Rough figures, taken from calculations and perturbed at random.

Using approximate HSE06 with spin–orbit coupling, we find that the conduction band step from Ge to Zn0.9375Cd0.0625Se for the Ge/ZnCdSe (Zn fraction 0.9375) heterojunction, (110) orientation, at the in-plane lattice constant of Ge (remark: this method failed a lab check: barrier for electrons) is about 0.3 eV.
The approximate DFT-r2SCAN change in the band discontinuities ΔEv and ΔEc (AlN minus GaN) for B in place of Al or Ga at the interface of AlN on GaN(0001) (0.71×10¹⁴ per cm²) is 0.02 eV.
In approximate DFT-HSE06, the metastable (2+/3+) thermodynamic transition level below the conduction band edge associated with the Si-C pair (SiHf–CO) in polar orthorhombic hafnium oxide (Pca21) is about 2.83 eV.
The entry for Cu migration by the vacancy mechanism in Ir (Fm-3m, fcc, on Ir's site, paired with a vacancy of Ir) records the approximate DFT-r2SCAN E_bind of the vacancy-impurity complex (attractive if > 0) as -0.07 eV.
In the approximate HSE06 with spin–orbit coupling description of In0.5Al0.5As0.375Sb0.625/AlSb on InAs(001), the valence band step from AlSb to In0.5Al0.5As0.375Sb0.625 is about 0.18 eV.
Entry for Se incorporated on As or P sites at the In0.5Al0.5As/InP(001) heterojunction interface (1.43×10¹⁴ cm⁻²): approximate DFT-HSE06 ΔE_seg (InP bulk → interface) = 0.01 eV.
The impurity energy at the interface relative to the Si interior for substitutional Se on Ge or Si sites at the Si0.5Ge0.5/Si(110) interface (0.6×10¹⁴ cm⁻²) (remark: the alloy is an ordered stand-in), according to approximate DFT-r2SCAN, is -0.07 eV.
In the case of V_Rh-mediated Cr_Rh diffusion in rhodium, the vacancy formation energy E_f from approximate DFT-r2SCAN is about 1.66 eV.
Q: What is the approximate DFT-HSE06 migration barrier in the (0 0 1) plane for Al migration by the interstitial mechanism in WSe2 (P63/mmc, bulk 2H, charge +1)? A: 1.09 eV.
Question: For V_Zn-mediated Mg_Zn diffusion in zinc selenide (q=-2), what is the highest TS energy among impurity hops in approximate DFT-r2SCAN? Answer: about 1.03 eV.
